Surrogate-model predictions

[estimated r2SCAN+rVV10] SiO2(001) [I-42d] covered by ZnO2H2(001): work of separation = 2.9 J/m²
[estimated r2SCAN+rVV10] I41/amd Sn(100) on I4/mmm ZrH2(101): work of separation = 1.52 J/m²
[estimated r2SCAN+rVV10] Pnma PtGe(001) on P63mc InN(10-10) (remark: this method failed a lab check: work of separation): work of separation = 2.89 J/m²
[estimated r2SCAN+rVV10] I4/mmm Pt2Si(100) on P-6m2 WN(10-12): work of separation = 3.81 J/m²
[estimated r2SCAN+rVV10] ZnGa2O4(100) covered by ErMg(100) (remark: this method failed a lab check: work of separation): work of separation = 4.15 J/m²
[estimated r2SCAN+rVV10] Pm-3m ScAl3(100) on P-421c Pd4Se(110): work of separation = 4.87 J/m²
[estimated r2SCAN+rVV10] Pd5B2(201) covered by CaTi2O4(001): work of separation = 2.26 J/m²
[estimated r2SCAN+rVV10] Pm-3m ThTe(110) on Pm-3m YMg(110): work of separation = 1.83 J/m²
[estimated r2SCAN+rVV10] P63/mmc AuSn(0001) on P63/mmc Sm(0001): work of separation = 3.09 J/m²
[estimated r2SCAN+rVV10] NiSb(10-10) covered by TaS2(0001): work of separation = 0.57 J/m²
[estimated r2SCAN+rVV10] Mo5Ge3(110) covered by Ru(10-11): work of separation = 5.22 J/m²
[estimated r2SCAN+rVV10] KAs(010) covered by Cu(111) (remark: this method failed a lab check: work of separation): work of separation = 0.73 J/m²
[estimated r2SCAN+rVV10] Pnma Ca2Si(100) on Pnma SrCaSn(001): work of separation = 1.01 J/m²
[estimated r2SCAN+rVV10] BaNiF6(10-10) covered by YZn(100) (remark: this method failed a lab check: work of separation): work of separation = 6.83 J/m²
[estimated r2SCAN+rVV10] Nb(110) covered by VN(100): work of separation = 3.27 J/m²
[estimated r2SCAN+rVV10] MoP2(010) covered by ScAl3(100): work of separation = 1.88 J/m²
[estimated r2SCAN+rVV10] AgSbF6(100) covered by ZrSiS(001) (remark: this method failed a lab check: work of separation): work of separation = 0.55 J/m²
[estimated r2SCAN+rVV10] Ru4Si3(001) covered by Gd2BiO2(001): work of separation = 2.94 J/m²
[estimated r2SCAN+rVV10] Fm-3m Au(110) on P3121 IrGe4(10-11): work of separation = 2.03 J/m²
[estimated r2SCAN+rVV10] Zn(0001) covered by Pd(100): work of separation = 3.48 J/m²
[estimated r2SCAN+rVV10] Zr(0001)/MoC(10−10) (tungsten carbide structure) interface (remark: this method has passed no lab check, and failed one on pairs that react): work of separation = 5.68 J/m²
[estimated r2SCAN+rVV10] Fm-3m PbF2(111) on P-6m2 InSe(0001): work of separation = 0.31 J/m²
[estimated r2SCAN+rVV10] hexagonal CdS(10-10) covered by Mn2Au(110) (remark: this method failed a lab check: work of separation): work of separation = 1.11 J/m²
[estimated r2SCAN+rVV10] Na(110) covered by Ni3P(110): work of separation = 1.44 J/m²